1. CsBe4P3 [P4/mmm]: ML-r²SCAN+rVV10 energy separation to the next conduction band 0.78 eV
2. CsNa₂LaBr₆ [R3, No. 146]: ML-r²SCAN+rVV10 energy separation to the next conduction band 0.03 eV
3. KRbCa₂P₂ [P4/nmm, No. 129]: ML-r²SCAN+rVV10 energy separation to the next conduction band 0.36 eV
4. Mn₃SrNb₂S₉ [Cc, No. 9]: ML-r2SCAN meta-GGA energy separation to the next conduction band 0.06 eV
5. gamma-K₂CO₃: ML-r2SCAN meta-GGA energy separation to the next conduction band 1.04 eV
6. ZnAlAsSe [I422, No. 97]: ML-r2SCAN meta-GGA energy separation to the next conduction band 0.49 eV
7. Be₇SiN₆ [P3̄m1, No. 164]: ML-r2SCAN meta-GGA energy separation to the next conduction band 1.08 eV
8. Eu₃Ir₂H₁₂ [P3̄m1, No. 164]: ML-r2SCAN meta-GGA energy separation to the next conduction band 0.71 eV
9. V₃AsP₆O₂₄ [R3, No. 146]: ML-r2SCAN meta-GGA energy separation to the next conduction band 0.03 eV
10. BaPdS [Immm, No. 71]: ML-r2SCAN meta-GGA energy separation to the next conduction band 1.03 eV
11. C11H17N3O3 [Pc]: ML-r²SCAN+rVV10 energy separation to the next conduction band 0.01 eV
12. TiNiSn [F4̄3m, No. 216]: ML-r2SCAN meta-GGA energy separation to the next conduction band 0.62 eV
13. SrMg₂CdCl₈ [R3̄m, No. 166]: ML-r2SCAN meta-GGA energy separation to the next conduction band 1.39 eV
14. Sc₂Mo₃O₁₂ [Fddd, No. 70]: ML-r2SCAN meta-GGA energy separation to the next conduction band 0.07 eV
15. NbHCl₆ [P1̄, No. 2]: ML-r²SCAN+rVV10 energy separation to the next conduction band 0.13 eV
16. Pd2SeBr2 [I41/amd]: ML-r²SCAN+rVV10 energy separation to the next conduction band 0.19 eV
17. GaSi₃N₅ [Cm, No. 8]: ML-r²SCAN+rVV10 energy separation to the next conduction band 0.91 eV
18. Rb₂NaGaAs₂ [Ibam, No. 72]: ML-r²SCAN+rVV10 energy separation to the next conduction band 0.51 eV
19. Al₂Zn₉BP₃O₂₁ [P6̄, No. 174]: ML-r2SCAN meta-GGA energy separation to the next conduction band 1.29 eV
20. Cs₂Pb₂USe₆ [P1̄, No. 2]: ML-r²SCAN+rVV10 energy separation to the next conduction band 0.14 eV
21. LiMnSbO₅ [C2/c, No. 15]: ML-r2SCAN meta-GGA energy separation to the next conduction band 0.50 eV
22. ordered HgBr₁.₅Cl₀.₅ [C2/m, No. 12]: ML-r²SCAN+rVV10 energy separation to the next conduction band 0.91 eV
23. Rb2SrCd2Se4 [C2/m]: ML-r²SCAN+rVV10 energy separation to the next conduction band 1.06 eV
24. Li₂LaYS₄ [P2/m, No. 10]: ML-r²SCAN+rVV10 energy separation to the next conduction band 0.57 eV
25. C₉H₁₀AuNO₅S [P1̄, No. 2]: ML-r²SCAN+rVV10 energy separation to the next conduction band 0.16 eV
26. Cs₃AlF₆ [Pm, No. 6]: ML-r²SCAN+rVV10 energy separation to the next conduction band 1.01 eV
27. Ba₃TeS₂ [Immm, No. 71]: ML-r²SCAN+rVV10 energy separation to the next conduction band 0.43 eV
28. FrBi2F7 [Cmmm]: ML-r²SCAN+rVV10 energy separation to the next conduction band 0.40 eV
29. Zn₂AgInS₄ [I4̄2m, No. 121]: ML-r2SCAN meta-GGA energy separation to the next conduction band 1.77 eV
30. Nd₅As₂O₁₀Cl [C2/m, No. 12]: ML-r2SCAN meta-GGA energy separation to the next conduction band 0.50 eV
31. Cs2KNb3Cl18 [Pmm2]: ML-r²SCAN+rVV10 energy separation to the next conduction band 0.00 eV
32. Mg24U7InN31 [P-1]: ML-r2SCAN meta-GGA energy separation to the next conduction band 0.10 eV